Formula & Space group & System & Theory & Surface energy [J/m2] \\
\hline
CsPaH2Cl8 & #2 & (010) surface & ML-r2SCAN+rVV10 & 0.14 \\
La2Ir3Au9 & #15 & (023) surface & ML-r2SCAN meta-GGA & 1.19 \\